Rough figures, taken from calculations and perturbed at random

1. theta-Al2O3, (N_O + Si_Al) complex: approximate HSE06 pairing energy (energy released on pairing) for Fermi energy at the valence band edge -1.7 eV
2. wurtzite GaN, (Cd_Ga + V_N) complex: approximate HSE06 pairing energy (energy released on pairing) for neutral defects 3.93 eV
3. baddeleyite-type HfO2, (Nb_Hf + S_O) complex: approximate HSE06 (remark: Nb_Hf–S_O(+7) may not be converged; S_O(+8) may not be converged; a level of Nb_Hf–S_O may be missing) pairing energy (energy released on pairing) for Fermi level at the host's own trapped hole's level -2.17 eV
4. 2H-AlN, (C_N + V_Al) complex: approximate HSE06 (remark: C_N–v_Al(+3) can rearrange into a lower defect; C_N–v_Al(+3) may not be converged; C_N–v_Al can rearrange into a lower defect; v_Al can rearrange into a lower defect) pairing energy (energy released on pairing) for C_N^{•} + V_Al^{•} + h⁺ -> (C_N-V_Al)^{•••} 6.46 eV
5. diamond cubic Si in Fd-3m, B on Si's site next to interstitial Cr: approximate HSE06 pairing energy (energy released on pairing) for B_Si′ + Cr_i^{•} -> (B_Si-Cr_i)^{×} 0.26 eV
6. monoclinic ZrO2, (Nb_Zr + H_i) complex: approximate HSE06 pairing energy (energy released on pairing) for Nb_Zr^{•} + H_i′ -> (Nb_Zr-H_i)^{×} 0.68 eV
7. alpha-quartz SiO2 in P3221, (C_O + K_i) complex: approximate HSE06 pairing energy (energy released on pairing) for C_O^{×} + K_i^{•} -> (C_O-K_i)^{•} -0.17 eV
8. zinc-blende AlAs in F-43m, Be on Al's site next to interstitial H: approximate HSE06 (remark: Be_Al–H_i(-2) is lower with its parts further apart) pairing energy (energy released on pairing) for Be_Al′ + H_i′ -> (Be_Al-H_i)′′ -0.31 eV
9. MgO in Fm-3m, (F_O + V_Mg) complex: approximate HSE06 pairing energy (energy released on pairing) for neutral defects 6.97 eV
10. zinc-blende SiC, (C_Si + P_Si) complex: approximate HSE06 pairing energy (energy released on pairing) for Fermi energy at the conduction band edge -0.53 eV
11. β-Ga2O3, (Hf_Ga + N_O) complex: approximate HSE06 pairing energy (energy released on pairing) for Hf_Ga^{•} + N_O^{×} -> (Hf_Ga-N_O)^{•} -0.7 eV
12. cubic Y2O3, (N_O + H_i) complex: approximate HSE06 (remark: the host may rearrange around N_O–H_i(+5); N_O–H_i(+5) may not be converged) pairing energy (energy released on pairing) for N_O^{••••} + H_i^{•} -> (N_O-H_i)^{•••••} -0.82 eV
13. beta-Si3N4, (B_Si + Hf_Si) complex: approximate HSE06 pairing energy (energy released on pairing) for B_Si^{×} + Hf_Si^{×} -> (B_Si-Hf_Si)^{×} 0.01 eV